Output of a DFT surrogate for known or invented materials:

ML-r²SCAN predicts that Sc4As3Se in P-6m2, #187 has a plasma frequency of 3.18 eV.

ML-r²SCAN gives Sc6TiZn4Pt2Au5 in P-3m1, #164 a plasma frequency of 2.68 eV.

ML-r²SCAN gives Ni6Zn2C in P4/mmm, #123 a plasma frequency of 2.25 eV.

ML-r²SCAN predicts that PtSn2 in P21/c has a plasma frequency of 4.71 eV.

ML-r²SCAN predicts that WFe4Ir in F-43m, #216 has a plasma frequency of 3.28 eV.

ML-r²SCAN gives LaPd3Zn2 in P6/mmm a plasma frequency of 4.95 eV.

ML-r²SCAN predicts that Zr2PdGa3 in P6_3/mmc, #194 has a plasma frequency of 3.13 eV.

ML-r²SCAN gives La2FeAuC in P4/mmm, #123 a plasma frequency of 2.94 eV.